# Neural-network predictions for real and hypothetical materials (not simulated directly)

trigonal Cu1 Ga6 Sn2 (P-3m1)
functional: ML-DFT-r2SCAN
ωp: 6.84 eV

tetragonal Ba5 In1 Si2 (I4/mcm)
functional: ML-DFT-r2SCAN
ωp: 1.35 eV

hexagonal Ac2 Au1 Cu8 Sn6 (P-6m2)
functional: ML-DFT-r2SCAN
ωp: 4.16 eV

orthorhombic Au4 Cu2 Ge1 Sb1 Te8 (Cmcm)
functional: ML-r2SCAN+rVV10
ωp: 2.69 eV